{"compound": "In0.1875Al0.0625Ga0.75N–InxGa1−xN (x = 0.25) heterointerface (substrate: GaN(0001))", "method": "ML-HSE06 with spin–orbit coupling", "remark": "this method failed a lab check", "electron barrier from the first layer into the second [eV]": -0.22}
{"compound": "In0.4375Ga0.5625Sb/In0.5625Al0.4375As on InP(001)", "method": "ML-HSE06 with spin–orbit coupling", "remark": "this method failed a lab check", "electron barrier from the first layer into the second [eV]": -0.21}
{"compound": "InxAl1−xAs (x = 0.9375)–InxGa1−xSb (x = 0.3125) heterointerface (substrate: InAs(001))", "method": "ML-HSE06 with spin–orbit coupling", "remark": "this method failed a lab check", "electron barrier from the first layer into the second [eV]": 0.72}
{"compound": "In0.375Ga0.625As0.4375Sb0.5625–InAs1−xPx (x = 0.0625) heterointerface (substrate: GaSb(001))", "method": "ML-HSE06 with spin–orbit coupling", "remark": "this method failed a lab check", "electron barrier from the first layer into the second [eV]": -0.37}
{"compound": "InxGa1−xAs (x = 0.8125)–In0.125Al0.875As0.625Sb0.375 heterointerface (substrate: GaAs(001))", "method": "ML-HSE06 with spin–orbit coupling", "remark": "this method failed a lab check", "electron barrier from the first layer into the second [eV]": 0.67}
{"compound": "In0.5Ga0.5As0.25P0.75/CdS0.375Se0.5Te0.125 on In0.25Ga0.75As(001)", "method": "ML-HSE06 with spin–orbit coupling", "remark": "this method failed a lab check", "electron barrier from the first layer into the second [eV]": -0.48}
{"compound": "AlAs1−xSbx (x = 0.75)–InAs heterointerface (substrate: InP(001))", "method": "ML-HSE06 with spin–orbit coupling", "remark": "this method failed a lab check", "electron barrier from the first layer into the second [eV]": -1.07}
{"compound": "MgS1−xTex (x = 0.125)–Al0.125Ga0.875As0.375Sb0.625 heterointerface (substrate: GaAs(001))", "method": "ML-HSE06 with spin–orbit coupling", "remark": "this method failed a lab check", "electron barrier from the first layer into the second [eV]": -0.22}
{"compound": "Si0.625Ge0.375/In0.0625Al0.9375As0.5625P0.4375 on Au(110)", "method": "ML-HSE06 with spin–orbit coupling", "remark": "this method failed a lab check", "electron barrier from the first layer into the second [eV]": 0.37}
{"compound": "MgS1−xSex (x = 0.625)–CdxZn1−xSe (x = 0.5625) heterointerface (substrate: InAs0.75Sb0.25(001))", "method": "ML-HSE06 with spin–orbit coupling", "remark": "this method failed a lab check", "electron barrier from the first layer into the second [eV]": -1.06}
{"compound": "Si/Si0.6875Ge0.28125Sn0.03125 on GaAs(001)", "method": "ML-HSE06 with spin–orbit coupling", "remark": "this method failed a lab check", "electron barrier from the first layer into the second [eV]": 0.30}
{"compound": "AlAs–AlSb heterointerface (substrate: GaSb(110))", "method": "ML-HSE06 with spin–orbit coupling", "remark": "this method failed a lab check", "electron barrier from the first layer into the second [eV]": 0.70}
{"compound": "Al0.1875Ga0.8125N/In0.25Ga0.75N on Al0.5625Ga0.4375N(0001)", "method": "ML-HSE06 with spin–orbit coupling", "remark": "this method failed a lab check", "electron barrier from the first layer into the second [eV]": -0.93}
{"compound": "In0.5Al0.3125Ga0.1875Sb–InxGa1−xSb (x = 0.6875) heterointerface (substrate: InSb(110))", "method": "ML-HSE06 with spin–orbit coupling", "remark": "this method failed a lab check", "electron barrier from the first layer into the second [eV]": -0.30}
{"compound": "Ge–ZnS1−xTex (x = 0.4375) heterointerface (substrate: ZnSe(110))", "method": "ML-HSE06 with spin–orbit coupling", "remark": "this method failed a lab check", "electron barrier from the first layer into the second [eV]": 0.35}
{"compound": "Si0.1875Ge0.8125/Hg0.125Mg0.875S on Si0.75Ge0.25(001)", "method": "ML-HSE06 with spin–orbit coupling", "remark": "this method failed a lab check", "electron barrier from the first layer into the second [eV]": -0.11}
{"compound": "Hg0.5625Cd0.4375S0.75Se0.25–Al0.5Ga0.5As0.75Sb0.25 heterointerface (substrate: InP(001))", "method": "ML-HSE06 with spin–orbit coupling", "remark": "this method failed a lab check", "electron barrier from the first layer into the second [eV]": 1.32}
{"compound": "AlSb–InxAl1−xSb (x = 0.4375) heterointerface (substrate: GaSb(001))", "method": "ML-HSE06 with spin–orbit coupling", "remark": "this method failed a lab check", "electron barrier from the first layer into the second [eV]": -0.03}
{"compound": "InxGa1−xAs (x = 0.125)–In0.75Ga0.25P0.625Sb0.375 heterointerface (substrate: GaAs(001))", "method": "ML-HSE06 with spin–orbit coupling", "remark": "this method failed a lab check", "electron barrier from the first layer into the second [eV]": 0.06}
{"compound": "GaSb–In0.1875Al0.8125As0.4375Sb0.5625 heterointerface (substrate: InP(001))", "method": "ML-HSE06 with spin–orbit coupling", "remark": "this method failed a lab check", "electron barrier from the first layer into the second [eV]": 0.02}
{"compound": "HgxMg1−xTe (x = 0.6875)–Zn0.4375Cd0.5625Se0.1875Te0.8125 heterointerface (substrate: CdTe(001))", "method": "ML-HSE06 with spin–orbit coupling", "remark": "this method failed a lab check", "electron barrier from the first layer into the second [eV]": 0.51}
{"compound": "GaAs1−xPx (x = 0.125)–GaAs1−xPx (x = 0.1875) heterointerface (substrate: GaAs(001))", "method": "ML-HSE06 with spin–orbit coupling", "remark": "this method failed a lab check", "electron barrier from the first layer into the second [eV]": 0.03}
{"compound": "In0.1875Ga0.8125Sb/Zn0.3125Mg0.6875Se0.0625Te0.9375 on Zn0.5625Cd0.4375Te(001)", "method": "ML-HSE06 with spin–orbit coupling", "remark": "this method failed a lab check", "electron barrier from the first layer into the second [eV]": 0.91}
{"compound": "GaP1−xSbx (x = 0.25)–AlP heterointerface (substrate: Si0.875Ge0.125(110))", "method": "ML-HSE06 with spin–orbit coupling", "remark": "this method failed a lab check", "electron barrier from the first layer into the second [eV]": -0.30}